A fitted model's guesses for materials that may not exist (not simulated directly)

According to ML-r2SCAN+rVV10 with HSE06 band edges, CaTiO3(010) on top of RbHoSe2(10-14) (remark: 4f levels left out) has a valence band offset ΔEv (positive if lower in RbHoSe2) of -2.69 eV. According to ML-r2SCAN+rVV10 with HSE06 band edges, Sr3Ti2O7(001) on top of SiGe(110) has a valence band offset ΔEv (positive if lower in SiGe) of -3.27 eV. At the ML-r2SCAN+rVV10 with HSE06 band edges level, Fm-3m Rb2TeCl6(100) on Pnma SrGd2O4(001) (remark: 4f levels left out) shows a valence band offset ΔEv (positive if lower in SrGd2O4) of -0.39 eV. At the ML-r2SCAN+rVV10 with HSE06 band edges level, RuP2(010) on top of Si(110) shows a valence band offset ΔEv (positive if lower in Si) of -0.78 eV. At the ML-r2SCAN+rVV10 with HSE06 band edges level, c-BN(110) on top of BaSnO3(110) shows a valence band offset ΔEv (positive if lower in BaSnO3) of 1.33 eV. According to ML-r2SCAN+rVV10 with HSE06 band edges, Cs2O(0001) on top of ZrS3(001) has a valence band offset ΔEv (positive if lower in ZrS3) of 1.21 eV. At the ML-r2SCAN+rVV10 with HSE06 band edges level, cubic ZnS(111)A on top of Sb2Te2Se(0001), lattice match 2 shows a valence band offset ΔEv (positive if lower in Sb2Te2Se) of -0.67 eV. At the ML-r2SCAN+rVV10 with HSE06 band edges level, MgBe2N2(10-11) on top of cubic SrZrO3(110) shows a valence band offset ΔEv (positive if lower in SrZrO3) of 2.30 eV. At the ML-r2SCAN+rVV10 with HSE06 band edges level, Pb2OClF(001) on top of Ba3As2O8(0001) shows a valence band offset ΔEv (positive if lower in Ba3As2O8) of -0.52 eV. At the ML-r2SCAN+rVV10 with HSE06 band edges level, HfSe2(0001) on top of Gd3GaO6(110) (remark: 4f levels left out) shows a valence band offset ΔEv (positive if lower in Gd3GaO6) of 0.44 eV. According to ML-r2SCAN+rVV10 with HSE06 band edges, AlP(100) on top of rhombohedral Al2O3(0001), lattice match 2 has a valence band offset ΔEv (positive if lower in Al2O3) of 2.99 eV. At the ML-r2SCAN+rVV10 with HSE06 band edges level, NaI(100) on top of NbFeSb(110) shows a valence band offset ΔEv (positive if lower in NbFeSb) of -2.82 eV. At the ML-r2SCAN+rVV10 with HSE06 band edges level, Cu2ZnGeTe4(001) on top of MgB7(011) shows a valence band offset ΔEv (positive if lower in MgB7) of 0.63 eV. According to ML-r2SCAN+rVV10 with HSE06 band edges, Fm-3m BaF2(111) on C2/m Al2O3(100) has a valence band offset ΔEv (positive if lower in Al2O3) of -2.37 eV. According to ML-r2SCAN+rVV10 with HSE06 band edges, P4/nmm LaOF(001) on R-3c Ga2O3(01-12) has a valence band offset ΔEv (positive if lower in Ga2O3) of 0.78 eV. According to ML-r2SCAN+rVV10 with HSE06 band edges, Si(111) on top of Mg3Nb6O11(10-10) has a valence band offset ΔEv (positive if lower in Mg3Nb6O11) of 0.18 eV. At the ML-r2SCAN+rVV10 with HSE06 band edges level, KTbS2(0001) on top of Ge(100) (remark: 4f levels left out) shows a valence band offset ΔEv (positive if lower in Ge) of -0.65 eV. According to ML-r2SCAN+rVV10 with HSE06 band edges, F-43m TiCoSb(110) on F-43m InSb(100) has a valence band offset ΔEv (positive if lower in InSb) of -0.44 eV. At the ML-r2SCAN+rVV10 with HSE06 band edges level, RbTmO2(0001) on top of K2UO4(001) (remark: 4f levels left out) shows a valence band offset ΔEv (positive if lower in K2UO4) of 1.70 eV. According to ML-r2SCAN+rVV10 with HSE06 band edges, BaCO3(001) on top of GaSb(110) has a valence band offset ΔEv (positive if lower in GaSb) of -2.22 eV. According to ML-r2SCAN+rVV10 with HSE06 band edges, GeSe(001) on top of SrTiO3(100) has a valence band offset ΔEv (positive if lower in SrTiO3) of 2.16 eV. According to ML-r2SCAN+rVV10 with HSE06 band edges, CdCN2(11-20) on top of LiCl(100) has a valence band offset ΔEv (positive if lower in LiCl) of 1.83 eV. According to ML-r2SCAN+rVV10 with HSE06 band edges, Sb2Te3(0001) on top of SiGe(110) has a valence band offset ΔEv (positive if lower in SiGe) of 0.02 eV. At the ML-r2SCAN+rVV10 with HSE06 band edges level, cubic CuI(110) on top of NaMgF3(010) shows a valence band offset ΔEv (positive if lower in NaMgF3) of 4.74 eV.